Estimates for ideal, clean interfaces

surrogate r2SCAN+rVV10 predicts that hexagonal Nb4AlC3 (0001) on top of cubic NaCl (110) (remark: this method failed a lab check: work of separation) has an ideal work of separation of 0.62 J/m².
surrogate r2SCAN+rVV10 gives the interface between Be (0001) and Ni2B (101) (remark: this method has passed no lab check, and failed one on pairs that react) an ideal work of separation of 4.23 J/m².
surrogate r2SCAN+rVV10 predicts that cubic Th (100) on top of orthorhombic BaCu4S3 (021) (remark: this method failed a lab check: work of separation) has an ideal work of separation of 2.44 J/m².
surrogate r2SCAN+rVV10 gives cubic Au (110) on top of hexagonal Pt2Ge (10-11) an ideal work of separation of 2.46 J/m².